Surrogate-model predictions

At the ML-r2SCAN level, the Ni interstitial, q = +3 in Al2O3 (space group R-3c) (corundum) shows a migration barrier of 3.44 eV.
At the ML-estimated r2SCAN level, the interstitial Lu atom [+3] in ZnSe (zinc-blende) shows a long-range migration barrier of 1.32 eV.
According to surrogate r2SCAN, Pt migration by the vacancy mechanism in NiSi (space group Pnma) (orthorhombic, on Si's site, paired with a vacancy of Si) has a migration energy of 1.92 eV.
According to ML-predicted r2SCAN, Cd migration by the interstitial mechanism in Si3N4 (space group P63/m) (β-phase, charge 0) has a hopping barrier for long-range diffusion of 0.12 eV.
At the ML-r2SCAN level, Ag atom at an interstitial site in charge state +2 in GaAs (zinc-blende) shows an energy barrier for diffusion (excluding formation) of 0.44 eV.
At the surrogate HSE06 level, interstitial As [+1] in rutile GeO2 shows a migration barrier of 0.79 eV.
At the ML-predicted r2SCAN level, interstitial Re in the +3 charge state in SiC (4H) shows a migration barrier of 2.46 eV.
At the ML-predicted r2SCAN level, diffusing Ru interstitials with charge +3 in ZrO2 (monoclinic) shows an energy barrier for diffusion (excluding formation) of 3.19 eV.
According to ML-r2SCAN, Sb_W + V_W complex in W (bcc) has a hopping barrier for long-range diffusion of 2.29 eV.
At the ML-predicted HSE06 level, interstitial tungsten diffusion in Si (space group Fd-3m) (diamond-cubic, charge -1) shows a long-range migration barrier of 1.6 eV.
At the estimated HSE06 level, migration of interstitial Fe in GaN (space group P63mc) (wurtzite, charge +3) shows a hopping barrier for long-range diffusion of 1.57 eV.
At the estimated r2SCAN level, the +1 state of S on the Te site paired with a Te vacancy in CdTe (space group F-43m) (zinc-blende) shows a migration barrier of 1.41 eV.
According to ML-estimated r2SCAN, Sn migration by the interstitial mechanism in GaSb (space group F-43m) (zinc-blende, charge +2) has a rate-limiting migration barrier of 1.21 eV.
According to estimated r2SCAN, interstitial Hf diffusion in BAs (space group F-43m) (zinc-blende, charge +1) has a diffusion barrier of 2.76 eV.
According to estimated r2SCAN, vacancy-mediated Zn diffusion in TiN (space group Fm-3m) (rock-salt, on N's site, paired with a vacancy of N) has a rate-limiting migration barrier of 3.35 eV.
According to surrogate HSE06, migration of interstitial Te in TiO2 (space group P42/mnm) (rutile, charge 0) has a kinetic barrier to long-range diffusion of 1.13 eV.
At the ML-predicted r2SCAN level, migration of interstitial Br in SiO2 (space group P3221) (α-quartz, charge +1) shows a long-range migration barrier of 0.56 eV.
At the surrogate r2SCAN level, mobile interstitial Sb carrying total charge -1 in Y3Al5O12 (space group Ia-3d) (garnet) shows a migration barrier of 0.71 eV.
At the estimated r2SCAN level, vacancy-mediated Sb diffusion in TiC (space group Fm-3m) (rock-salt, on Ti's site, paired with a vacancy of Ti) shows a long-range migration barrier of 5.08 eV.
According to ML-predicted HSE06, Ta in interstitial configuration in the +5 charge state in rhombohedral LaAlO3 has an energy barrier for diffusion (excluding formation) of 3.36 eV.
According to ML-estimated r2SCAN, vacancy-mediated Au diffusion in Ag (space group Fm-3m) (fcc, on Ag's site, paired with a vacancy of Ag) has a migration energy of 0.72 eV.
At the ML-estimated r2SCAN level, Sb on interstitial sites in charge state +1 in ZnTe (space group F-43m) (zinc-blende) shows an energy barrier for diffusion (excluding formation) of 0.67 eV.
According to ML-r2SCAN, interstitial Pd diffusion in InP (space group F-43m) (zinc-blende, charge +2) has a migration barrier of 0.84 eV.
At the ML-r2SCAN level, W on interstitial sites, q = +3 in Y2O3 (space group Ia-3) (bixbyite) shows an activation energy for migration of 2.13 eV.